crystal, method, remark, rigid work of separation [J/m2]
Zr3Nb deposited on a-HfO2, ML-r2SCAN, a learned potential made the glass, 3.7
V3Ni deposited on a-ZrO2, ML-r2SCAN, a learned potential made the glass, 3.4
crystalline WZrC2 deposited on a-HfO2, ML-r2SCAN, a learned potential made the glass, 1.9
"crystalline MoCuN2 deposited on a-HfO2, interfacial oxygen 7 nm⁻²", ML-r2SCAN, a learned potential made the glass, 3.2
InSb deposited on a-HfO2, ML-r2SCAN, a learned potential made the glass, 0.8
"crystalline Mo3Be deposited on a-HfO2, interfacial oxygen 4.5 nm⁻²", ML-r2SCAN, a learned potential made the glass, 2.7
Tl3Zr deposited on a-HfO2, ML-r2SCAN, a learned potential made the glass, 1.0
crystalline WZrC2 deposited on a-Al2O3, ML-r2SCAN, a learned potential made the glass, 1.4
Mg3Ba deposited on a-ZrO2, ML-r2SCAN, a learned potential made the glass, 2.1
Ca3Zn deposited on a-Al2O3, ML-r2SCAN, a learned potential made the glass, 2.8
crystalline Re3Cr on amorphous Al2O3, ML-r2SCAN, a learned potential made the glass, 2.2
crystalline NbSiN2 on amorphous HfO2, ML-r2SCAN, a learned potential made the glass, 2.5
Ag3Ir deposited on a-ZrO2, ML-r2SCAN, a learned potential made the glass, 0.6
crystalline V3HfC4 deposited on a-HfO2, ML-r2SCAN, a learned potential made the glass, 1.6
Ir3Sc deposited on a-HfO2, ML-r2SCAN, a learned potential made the glass, 3.4
crystalline Mo3IrN4 deposited on a-HfO2, ML-r2SCAN, a learned potential made the glass, 2.3
crystalline NbZrN2 on amorphous ZrO2, ML-r2SCAN, a learned potential made the glass, 2.4
BeGa deposited on a-SiO2, ML-r2SCAN, a learned potential made the glass, 0.7
Pt3Co on amorphous HfO2, ML-r2SCAN, a learned potential made the glass, 1.7
FeCu deposited on a-HfO2, ML-r2SCAN, a learned potential made the glass, 1.4
largely disordered MoTl on amorphous HfO2, ML-r2SCAN, a learned potential made the glass, 0.9
Ag3Zr deposited on a-Al2O3, ML-r2SCAN, a learned potential made the glass, 0.9
InTi deposited on a-SiO2, ML-r2SCAN, a learned potential made the glass, 0.4
crystalline CdTi deposited on a-HfO2, ML-r2SCAN, a learned potential made the glass, 2.8